A fitted model's guesses for possibly hypothetical materials:

[ML-r2SCAN, quasi-harmonic to first order] Hf3Sc2Ta3C7 (Cm): mean linear thermal expansion at 300 K by r2SCAN = 5 10⁻⁶/K
[ML-r2SCAN with HSE06 band edges] sodium lanthanum disulfide (R-3m), lanthanum vacancy (V_La), in the growth limit that most favours this defect (remark: further charges may be stable): formation energy with Fermi level in mid gap = 2.3 eV